Formula	Space group	Case	Method	Remark	Result
Hf$_3$O$_3$N$_2$	No. 8	substitutional S on the N site, under the most favorable growth conditions for the defect	ML-r2SCAN with HSE06 band edges	further charges may be stable	formation energy with Fermi level in mid gap 1.84 eV
amorphous SiO$_2$/HfO$_2$ stack with an oxide layer whose cations are 75% strontium and 25% thulium	-	-	ML-DFT-r2SCAN	a learned potential made the glass; this method failed a lab check; the HfO2 is largely crystalline	threshold shift -0.974 V